| formula | space group | method | remark | result |
|---|---|---|---|---|
| Ru(0001) on a WC-terminated W$_2$C(110) (ζ-Fe2N type) substrate | - | ML-r2SCAN+rVV10 | this method failed a lab check | work of separation 4.96 J/m² |
| β-AlIn$_{0.25}$Ga$_{0.75}$O$_3$/β-Al$_{0.75}$In$_{0.5}$Ga$_{0.75}$O$_3$ heterojunction, pseudomorphic on β-AlGaO$_3$(010) | - | an ML model of a dielectric-dependent hybrid + SOC | this method failed a lab check | electron barrier from the first layer into the second -0.75 eV |
| amorphous Si89Mg11 oxynitride with 25% N | - | ML-r2SCAN+rVV10 | a learned potential made the glass | density 2.56 g/cm³ |
| monoclinic SrSe$_4$Ge$_2$S$_7$ | Cc, monoclinic | ML-r²SCAN | - | electronic permittivity by r2SCAN 5.41 |
| CdInPS | Pmn21 | ML-r²SCAN | - | estimated band gap 1.17 eV |
| amorphous SiO$_2$/HfO$_2$ with a mixed-oxide dipole layer (75% Nd, 25% Sr) | - | ML-r²SCAN | a learned potential made the glass; this method failed a lab check; the HfO2 is largely crystalline | threshold shift -0.774 V |
| GaSb/In0.3125Al0.6875As0.75Sb0.25 on InAs(001) | - | ML-HSE06 + SOC | this method failed a lab check | electron barrier from the first layer into the second -0.04 eV |
| monoclinic KRbTiCl$_6$ | P2$_1$, monoclinic | ML-r2SCAN+U+rVV10 | - | estimated band gap 2.58 eV |